Estimated by a model fitted to DFT

## hexagonal close-packed Os (10-10) with a B1 HoAs (100) overlayer
ML-estimated r2SCAN+rVV10 results
work per unit area to separate the interface into two free surfaces: 2.92 J/m²

## Ru(0001) on TiSi(210) (FeB structure)
ML-estimated r2SCAN+rVV10 results
remark: this method has passed no lab check, and failed one on pairs that react
reversible work per unit area to separate the interface into two free surfaces: 4.62 J/m²

## L12 ThRh3 (110) with a CaCu5-type ThIr5 (10-10) overlayer
ML-estimated r2SCAN+rVV10 results
work per unit area to separate the interface into two free surfaces: 4.14 J/m²

## orthorhombic HfSi2 (010) with an A15 W (111) overlayer
ML-estimated r2SCAN+rVV10 results
work per unit area to separate the interface into two free surfaces: 4.91 J/m²

## tetragonal Cu2ZnGeSe4 (101) with a tetragonal SrMoO4 (101) overlayer
ML-estimated r2SCAN+rVV10 results
work per unit area to separate the interface into two free surfaces: 0.63 J/m²

## hexagonal Sr (0001) with a tetragonal Ti2N (110) overlayer
ML-estimated r2SCAN+rVV10 results
work per unit area to separate the interface into two free surfaces: 1.56 J/m²

## cubic C (100) with a hexagonal CuScO2 (11-20) overlayer
ML-estimated r2SCAN+rVV10 results
work per unit area to separate the interface into two free surfaces: 2.21 J/m²

## PbFCl-type LaSF (001) with an orthorhombic ZnSb (010) overlayer
ML-estimated r2SCAN+rVV10 results
work per unit area to separate the interface into two free surfaces: 0.43 J/m²